Estimated by a model fitted to DFT

- gallium phosphide, migration of the yttrium interstitial, +3 charge state: estimated r²SCAN migration barrier 1.59 eV
- bixbyite yttrium oxide (Ia$\bar{3}$), vacancy-assisted diffusion of substitutional lithium on yttrium sites, -5 charge state: ML-estimated r²SCAN migration barrier 1.99 eV